Machine-learning estimates, not calculations

Q: What does ML-predicted r2SCAN+rVV10 give for tetragonal InGaSb2(100) [zincblende (110)]/monoclinic Cu2GeSe3(010)?
A: The W_sep is 0.7 J/m2.

Task: estimate the ML-predicted r2SCAN+rVV10 result for Fm-3m TaN(100) on Fm-3m LiI(100) (remark: this method failed a lab check: work of separation).
Answer: W_sep 0.5 J/m2

Q: What does ML-predicted r2SCAN+rVV10 give for the interface between Sr(001) and Sc2Si2O7(110) (thortveitite structure) (remark: this method failed a lab check: a work of adhesion's change between two substrates)?
A: The W_sep is 0.7 J/m2.

Task: estimate the ML-predicted r2SCAN+rVV10 result for TiSi2(010) (Cmcm)/cubic V3Sb(100).
Answer: W_sep 4.3 J/m2

Task: estimate the ML-predicted r2SCAN+rVV10 result for tetragonal ThOTe(001)/hexagonal MoSe2(0001).
Answer: W_sep 0.3 J/m2

Task: estimate the ML-predicted r2SCAN+rVV10 result for hexagonal TaSi2(0001)/rhombohedral RbSmSe2(0001) (remark: this method failed a lab check: work of separation).
Answer: W_sep 0.3 J/m2

Q: What does ML-predicted r2SCAN+rVV10 give for B1 ThSe(100)/face-centered cubic Pd(100)?
A: The W_sep is 3.6 J/m2.

Q: What does ML-predicted r2SCAN+rVV10 give for cubic YH2(111)/orthorhombic RuB2(110)?
A: The W_sep is 2.6 J/m2.

Q: What does ML-predicted r2SCAN+rVV10 give for CsCl-type HoRh(110)/rhombohedral RbHoSe2(10-14) (remark: this method failed a lab check: work of separation)?
A: The W_sep is 1 J/m2.

Task: estimate the ML-predicted r2SCAN+rVV10 result for orthorhombic Pd7Se4(010)/ferroelectric orthorhombic HfO2(100) (remark: this method failed a lab check: work of separation).
Answer: W_sep 1 J/m2

Task: estimate the ML-predicted r2SCAN+rVV10 result for hexagonal Nb3S4(10-10)/cubic PbTe(110) (remark: this method failed a lab check: work of separation).
Answer: W_sep 1.2 J/m2

Q: What does ML-predicted r2SCAN+rVV10 give for the interface between Be(0001) and Hf-terminated SrHfO3(010) (orthorhombic perovskite structure) (remark: this method failed a lab check: a work of adhesion's change between two substrates)?
A: The W_sep is 1.2 J/m2.

Q: What does ML-predicted r2SCAN+rVV10 give for the interface between K(110) and NbSi2(11−21) (C40 structure) (remark: this method has passed no lab check, and failed one on pairs that react)?
A: The W_sep is 1 J/m2.

Q: What does ML-predicted r2SCAN+rVV10 give for the interface between Pt(111) and Zr-terminated CaZrO3(010) (orthorhombic perovskite structure) (remark: this method failed a lab check: a work of adhesion's change between two substrates)?
A: The W_sep is 1.5 J/m2.

Task: estimate the ML-predicted r2SCAN+rVV10 result for monoclinic TiO(20-1)/cubic CsBr(110) (remark: this method failed a lab check: work of separation).
Answer: W_sep 0.7 J/m2

Q: What does ML-predicted r2SCAN+rVV10 give for Pt(001) on NbN(001) (rock salt structure) (remark: this method has passed no lab check, and failed one on pairs that react)?
A: The W_sep is 3.7 J/m2.

Task: estimate the ML-predicted r2SCAN+rVV10 result for Pnnm CrB4(100) on P63/mmc AuSn(10-10).
Answer: W_sep 2.8 J/m2

Q: What does ML-predicted r2SCAN+rVV10 give for Pnnm RuP2(010) on Cmcm MgTi2O5(001)?
A: The W_sep is 0.8 J/m2.

Task: estimate the ML-predicted r2SCAN+rVV10 result for cubic Laves phase MgCu2(111)/orthorhombic Cu2GeTe3(010).
Answer: W_sep 1.3 J/m2

Task: estimate the ML-predicted r2SCAN+rVV10 result for rhombohedral CuRhO2(10-14)/cubic ZnFe2O4(111).
Answer: W_sep 1.6 J/m2

Q: What does ML-predicted r2SCAN+rVV10 give for inverse perovskite Ti3InN(111)/hexagonal Ru(0001)?
A: The W_sep is 5 J/m2.

Task: estimate the ML-predicted r2SCAN+rVV10 result for tetragonal CaMoO4(001)/rhombohedral SnSb2Te4(0001).
Answer: W_sep 0.3 J/m2

Q: What does ML-predicted r2SCAN+rVV10 give for P6/mmm LaZn5(11-21) on Pnma Pt2Ge3(201)?
A: The W_sep is 2.4 J/m2.

Q: What does ML-predicted r2SCAN+rVV10 give for hexagonal TiB2(0001)/orthorhombic CaTiO3(001) (remark: this method failed a lab check: work of separation)?
A: The W_sep is 2.9 J/m2.

Task: estimate the ML-predicted r2SCAN+rVV10 result for tetragonal Mo2N(001)/tetragonal TaRu(110).
Answer: W_sep 4.5 J/m2

Q: What does ML-predicted r2SCAN+rVV10 give for tetragonal ZrS(001)/cubic CsAu(110) (remark: this method failed a lab check: work of separation)?
A: The W_sep is 0.5 J/m2.

Q: What does ML-predicted r2SCAN+rVV10 give for Pm-3m Sr3SnO(110) on Fm-3m Cu(111)?
A: The W_sep is 1.2 J/m2.

Q: What does ML-predicted r2SCAN+rVV10 give for Pmc21 ScAlN2(110) [wurtzite (10-10)] on P43212 ZnP2(001)?
A: The W_sep is 1.6 J/m2.

Q: What does ML-predicted r2SCAN+rVV10 give for Fm-3m TiN(100) on P-4m2 CdZnTe2(100) [zincblende (110)] (remark: this method failed a lab check: work of separation)?
A: The W_sep is 0.5 J/m2.

Task: estimate the ML-predicted r2SCAN+rVV10 result for MoSi2-type OsAl2(001)/tetragonal CaO2(001).
Answer: W_sep 7.3 J/m2

Task: estimate the ML-predicted r2SCAN+rVV10 result for hexagonal TiSe(10-10)/TaN(10-11) (P-62m).
Answer: W_sep 1.9 J/m2

Q: What does ML-predicted r2SCAN+rVV10 give for orthorhombic AlGaN2(010) [wurtzite (10-10)]/trigonal CaSb2O6(11-20)?
A: The W_sep is 2.6 J/m2.